# ML estimates for real and hypothetical materials (not first-principles results)

GaS (gallium(II) sulfide) in No. 194, iodine dopant on a sulfur site (I_S) / ML-HSE (remark: further charges may be stable) / (0/-) acceptor level above the valence band: 1.97 eV
Sc6VBi2 in No. 189 / ML-r²SCAN / compression modulus: 65 GPa
BaCaSn2Se4 in No. 156 / ML-HSE / high-frequency dielectric constant: 9.1
Bi3PSe3 in No. 11, neutral selenium vacancy defect (Vac_Se), μ_Se at the Se-rich limit / ML-r²SCAN / formation energy E_f: 1.30 eV